Machine-learning estimates, not calculations

bixbyite In2O3, 1NN complex of Ca at a site normally held by In with Li at an interstitial site / ML-predicted HSE06 / binding energy (attraction positive) for Ca_In(-1) + Li_i(+1) → Ca_In–Li_i(0): 0.56 eV
InGaZnO4 (P2/m), Re_Ga-W_In pair, an ordered alloy / estimated HSE06 / binding energy at E_F = the conduction band's bottom: 0.28 eV
zinc-blende GaP, C_Ga-O_P complex / ML-estimated HSE06 / binding energy (attraction positive) for C_Ga(+1) + O_P(+1) → C_Ga–O_P(+2): 0.78 eV
4H-SiC, Mg_C-O_C pair / ML-estimated HSE06 / binding energy at E_F = the conduction band's bottom: 1.45 eV
monoclinic ZrO2, C substituting for Zr paired with a Sr_Zr substitution / estimated HSE06 / binding energy of the pair in charge state 0: 1.91 eV
cubic BAs (F-43m), 1NN complex of substitutional C on the B site with a single Zn atom replacing B / surrogate HSE06 / binding energy (Fermi level at mid-gap): 0.77 eV
β-Si3N4, nearest-neighbor pair of a K_i interstitial and a Si_N substitution / estimated HSE06 / binding energy (positive if they attract) (between neutral defects): 3.71 eV
C (Fd-3m), Ge on C's site next to interstitial F / ML-HSE06 / binding energy at E_F = the conduction band's bottom: -0.27 eV
rutile GeO2 (P42/mnm), nitrogen at an oxygen site beside boron replacing a germanium atom / ML-predicted HSE06 / binding energy (positive if they attract) (between neutral defects): 0.83 eV
zinc-blende ZnTe, I_Te-Na_Zn complex / ML-estimated HSE06 / binding energy of the neutral pair: 2.92 eV
rutile SnO2, nearest-neighbor pair of a Te atom occupying an O site and Al on the Sn site / surrogate HSE06 / binding energy of the neutral pair: 1.68 eV
Si-I, complex of a K_i interstitial and a Si_i interstitial / surrogate HSE06 / pair binding energy (K_i(+1) + Si_i(+2) → K_i–Si_i(+3)): -0.37 eV
zinc-blende BN, complex of substitutional W on the B site and C at a site normally held by B at nearest-neighbour separation / surrogate HSE06 / Fermi-level-dependent binding energy at the conduction band's bottom: 1.6 eV
MgO (Fm-3m), Lu_Mg-Na_Mg pair / estimated HSE06 / binding energy of the neutral pair: 6.61 eV
HfO2 (Pca21), complex of an interstitial Na atom and one Cu atom in an interstitial position at nearest-neighbour separation / estimated HSE06 / binding energy of the pair in charge state +4: -0.3 eV
theta-Al2O3, Hf on Al's site next to interstitial C / ML-estimated HSE06 / reaction energy gain for Hf_Al(+1) + C_i(+2) → Hf_Al–C_i(+3): -1.09 eV
anatase TiO2 (I41/amd), Cr_i-Cu_i pair / ML-HSE06 / binding energy of the +6 complex: -0.61 eV
tetragonal SrTiO3, Y on Ti's site next to Zn on Ti's site / estimated HSE06 / association energy for Y_Ti(-1) + Zn_Ti(0) → Y_Ti–Zn_Ti(-1): 0.14 eV
ZB InP, substitutional Cd on the In site with the B_In substitutional defect as its nearest neighbour / ML-predicted HSE06 / E_B (neutral): 0.04 eV
w-AlN, complex of Hf replacing an Al atom and W on the Al site / ML-estimated HSE06 / fixed-charge binding energy for Hf_Al(+1) + W_Al(+3) → Hf_Al–W_Al(+4): -1.62 eV
zircon (ZrSiO₄), interstitial vanadium atom paired with a Si monovacancy / ML-predicted HSE06 / Eb (energy released on pairing) for (V_Si-vanadiumᵢ)⁻¹ from V_Si⁻³ + vanadiumᵢ⁺²: 5.96 eV
bulk 2H-MoS2, K_i-Ni_i pair / estimated HSE06 / charge-conserving binding energy for K_i(+1) + Ni_i(0) → K_i–Ni_i(+1): -0.01 eV
2H-WSe2 (P63/mmc), Al-on-W substitution immediately neighbouring Al at a site normally held by W / ML-estimated HSE06 / binding energy, neutral complex from neutral partners: 0.78 eV
alpha-quartz SiO2, Cu atom occupying a Si site paired with a S atom occupying an O site / ML-HSE06 / binding energy (attraction positive) for Cu_Si(+1) + S_O(+2) → Cu_Si–S_O(+3): 6.99 eV